Approximate values from a learned model (not simulated directly)

ML-r2SCAN+rVV10 with HSE06 band edges predicts that Se on Cl's site in In2Ta3Cl9 (C2/m) (in the growth that favours it most) (remark: further charges may be stable) has a formation energy with Fermi level in mid gap of -0.11 eV.
ML-r2SCAN+rVV10 with HSE06 band edges predicts that BaWO4(101) [I4_1/a] with a BiOI(001) [P4/nmm] overlayer has a valence offset (film less substrate) of -0.18 eV.